Estimates, from a fitted model

# ML-estimated energy of formation [eV/atom]; ML-estimated hardness [GPa]
O11Zr8 (Imm2, #44) = -3.3, 13
CdCl4K2 = -1.9, 0.35
Cl6Cs2HY = -2.2, 0.76
La0.57O3Sr0.43Ti = -3.5, 9
EuO3S = -2.5, 5.6
Ga1.19Al0.81O3 = -2.8, 18
B6Mo6Sc = -0.55, 23
O2P = -2.2, 5.2
Gd0.9Lu0.1CoO2.968 = -2.6, 12
EuGa3 = -0.50, 3.0
Br2O5 = 0.03, 1.6
Sb5Si3 = 0.01, 3.0
Cl6K2MoO19 = -0.50, 1.3
Al3Cu2Dy3O14Tm2 = -3.3, 11
RbIBr2 = -1.1, 0.41
LiSe = -1.0, 1.1